Machine-learning estimates, not calculations

ML-predicted r2SCAN+rVV10 gives K(110) on LaScO3(001) (remark: this method failed a lab check: a work of adhesion's change between two substrates) an ideal work of separation (W_sep) of 0.5 J/m2. ML-predicted r2SCAN+rVV10 gives NdSb(100) (Fm-3m) on an AlGaAs2(001) (P-4m2) [zincblende (100)] substrate (remark: this method failed a lab check: work of separation) a separation work of 0.9 J/m2. ML-predicted r2SCAN+rVV10 predicts that I4/mcm Cr5B3(001) on F-43m BeSe(100) (remark: this method failed a lab check: work of separation) has a separation work of 2.6 J/m2. ML-predicted r2SCAN+rVV10 predicts that Ba3Nb2O8(01-12) (R-3m) on a Sr2Nb2O7(010) (Cmc21) substrate has a separation work of 1.1 J/m2. ML-predicted r2SCAN+rVV10 gives TaIr3(111) (Pm-3m) on a Mn2Au(001) (I4/mmm) substrate a separation work of 4.1 J/m2. ML-predicted r2SCAN+rVV10 gives Pm-3m MgPd(110) on P21/m TaSe3(10-1) a separation work of 0.8 J/m2. ML-predicted r2SCAN+rVV10 predicts that LiGa(100) (Fd-3m) on a ZrGe2(010) (Cmcm) substrate has a separation work of 2 J/m2. ML-predicted r2SCAN+rVV10 gives VNi3(001) (I4/mmm) on a Pt2Ge(10-10) (P-62m) substrate a separation work of 4.7 J/m2. ML-predicted r2SCAN+rVV10 gives Ca3GeO(110) (Imma) on a Cs2TeBr6(111) (Fm-3m) substrate a separation work of 1.5 J/m2. ML-predicted r2SCAN+rVV10 gives P6/mmm AlB2(10-11) on P63/mmc AuSn(0001) a separation work of 1.8 J/m2. ML-predicted r2SCAN+rVV10 predicts that MnF2(100) (P42/mnm) on a K3Bi(0001) (P63/mmc) substrate has a separation work of 0.6 J/m2.